Surrogate-model predictions

- Pna21 CdP2(100) on F-43m SiC(110): surrogate r²SCAN+rVV10 work of separation 1.29 J/m²
- trigonal SrZn₂P₂(0001) grown on CaFe2O4-type SrY₂O₄(001): surrogate r²SCAN+rVV10 work of separation 0.98 J/m²
- bcc Na(110) grown on cubic BeS(100): surrogate r²SCAN+rVV10 (remark: this method failed a lab check: work of separation) work of separation 0.87 J/m²
- tetragonal InPS₄(100) grown on monoclinic SrAl₄O₇(100): surrogate r²SCAN+rVV10 work of separation 0.67 J/m²
- rhombohedral Ti₂O₃(01-12) grown on cubic Nb₃Sn(100): surrogate r²SCAN+rVV10 work of separation 2.62 J/m²
- P-3m1 SiTe2(01-11) on R-3 CaPdF6(11-20): surrogate r²SCAN+rVV10 (remark: this method failed a lab check: work of separation) work of separation 1.37 J/m²
- Im-3m V(110) on P-3m1 SrZn2As2(0001): surrogate r²SCAN+rVV10 (remark: this method failed a lab check: work of separation) work of separation 2.52 J/m²
- I4/mcm Zr2Ni(101) on I41/amd HfSiO4(110): surrogate r²SCAN+rVV10 (remark: this method failed a lab check: work of separation) work of separation 1.56 J/m²
- tetragonal Zr₅Te₄(110) grown on rhombohedral RbNdS₂(10-14): surrogate r²SCAN+rVV10 (remark: this method failed a lab check: work of separation) work of separation 0.52 J/m²
- R-3m PdCoO2(0001) on R-3 ZnSnF6(11-20): surrogate r²SCAN+rVV10 (remark: this method failed a lab check: work of separation) work of separation 1.67 J/m²
- P4/mbm Nb3B2(111) on I-42d AgGaSe2(110): surrogate r²SCAN+rVV10 (remark: this method failed a lab check: work of separation) work of separation 2.8 J/m²
- tetragonal YB₄(001) grown on cubic Sc₄C₃(100): surrogate r²SCAN+rVV10 (remark: this method failed a lab check: work of separation) work of separation 4.25 J/m²
- cubic InAs(100) grown on β-PbF₂(110): surrogate r²SCAN+rVV10 work of separation 0.7 J/m²
- cubic FeRh(100) grown on tetragonal CdZnTe₂(112) [zincblende (110)]: surrogate r²SCAN+rVV10 (remark: this method failed a lab check: work of separation) work of separation 1.66 J/m²
- CsCl-type NdHg(100) grown on cubic BaSe(100): surrogate r²SCAN+rVV10 (remark: this method failed a lab check: work of separation) work of separation 0.85 J/m²
- cubic Rb₂PtCl₆(111) grown on hexagonal Al₅C₃N(0001): surrogate r²SCAN+rVV10 work of separation 0.59 J/m²